Estimates, from a fitted model

For each compound: ML-estimated formation enthalpy [eV/atom]; ML-estimated average volume per atom [Å^3]; ML-estimated Young's modulus [GPa]; ML-estimated linear thermal expansion coefficient [10⁻⁶/K]
intermetallic GdSn: -0.84, 27.8, 90, 13.2
CuMnSiO4: -2.20, 10.97, 130, 8.1
Rb2NaLuCl6: -2.44, 29.1, 28.6, 31.8
AsNaO4Sr [Pna21]: -2.39, 14.17, 86, 15.7
Ti0.7857V0.0243Te2 (titanium vanadium telluride): -0.68, 26.4, 51, 17.2
K2ScTa2RhO9: -2.75, 12.90, 174, 9.3
Mn2S7 (manganese sulfide): -0.53, 20.1, 68, 16.9
Zn3BaSb2O9: -2.01, 12.84, 127, 10.5
CsSClO6: -0.87, 17.85, 18.5, 43.4
K4Cu16Ge3O16: -1.10, 14.35, 56, 16.9
Li6N5 (lithium nitride): -0.39, 9.29, 97, 28.3
Nb2MoO8 (niobium molybdenum oxide): -2.48, 14.06, 133, 5.7
K4B3: 0.07, 33.8, 14.0, 32.8
Mg2ZnMo2S9 (magnesium zinc molybdenum sulfide): -0.87, 23.2, 41.2, 12.1
ZrBr4 (zirconium bromide): -1.58, 33.3, 16.0, 29.2
CsHBr2: -1.34, 32.9, 13.3, 41.3
YNi0.85Au0.15: -0.44, 20.9, 80, 14.0
Eu4P2O: -1.87, 25.4, 83, 15.4
CaCr8: 0.12, 14.00, 176, 11.1
CsKTe2F14: -2.38, 16.88, 19.4, 31.5
Li4CeSi4AsO14: -2.89, 11.81, 124, 8.8
ZnNiSb2 (zinc nickel antimonide): -0.25, 19.79, 108, 14.5
Zr0.81Nb0.19C0.87 (zirconium niobium carbide): -1.01, 13.25, 386, 6.9
Ta2Ge (tantalum germanide): -0.38, 16.66, 274, 7.8
K2RbCoH2F7: -2.49, 14.58, 38.7, 25.0
Pb0.61Eu0.39Te: -0.96, 34.6, 55, 17.2
Ce0.9Gd0.1S1.925: -2.17, 22.7, 94, 13.7
Ta3Co: -0.13, 16.16, 277, 6.6
RhAsS: -0.73, 16.09, 231, 7.6
NaNdAs4O12: -1.96, 13.42, 90, 9.4
EuBr2 (europium bromide): -2.38, 31.8, 32.5, 23.9
C6Br6: 0.10, 21.3, 16.2, 37.3